Surrogate-model predictions

We ran estimated r2SCAN+rVV10 on hexagonal Co(0001) on a cubic Laves phase YNi2(100) substrate and found that its ideal work of separation is 3.5 J/m². We ran estimated r2SCAN+rVV10 on wurtz-stannite Cu2CdSiS4(110) on a 4H SiC(10-10) substrate and found that its ideal work of separation is 1.9 J/m². When L12 HfIr3(100) on a CrB-type NiB(111) substrate is calculated with estimated r2SCAN+rVV10, the ideal work of separation is 5.3 J/m². When hcp Er(0001) on a tetragonal Mo3B2(110) substrate is calculated with estimated r2SCAN+rVV10, the ideal work of separation is 4.3 J/m². We ran estimated r2SCAN+rVV10 on P-1 CaGe2O5(010) on C2/m MgV2O6(001) and found that its ideal work of separation is 1 J/m². When rhombohedral Ti5Al2C3(0001) on a monoclinic TaSb2(001) substrate is calculated with estimated r2SCAN+rVV10, the ideal work of separation is 3.9 J/m². When Os(0001) on Ca-ended CaZrO3(010) (orthorhombic perovskite structure) is calculated with estimated r2SCAN+rVV10 (remark: this method failed a lab check: a work of adhesion's change between two substrates), the ideal work of separation is 1.3 J/m². We ran estimated r2SCAN+rVV10 on rhombohedral CsICl2(11-20) on a cubic GaAs(110) substrate and found that its ideal work of separation is 0.2 J/m². When orthorhombic LiC(101) on a cubic Mg3NF3(100) substrate is calculated with estimated r2SCAN+rVV10, the ideal work of separation is 0.6 J/m². We ran estimated r2SCAN+rVV10 on fcc Au(110) on a cubic CoSi(110) substrate and found that its ideal work of separation is 2.6 J/m². When Immm Ti3B4(001) on Fdd2 PtF4(100) is calculated with estimated r2SCAN+rVV10 (remark: this method failed a lab check: work of separation), the ideal work of separation is 4.7 J/m². When cubic AgCl(100) on a perovskite GdScO3(001) substrate is calculated with estimated r2SCAN+rVV10, the ideal work of separation is 1 J/m².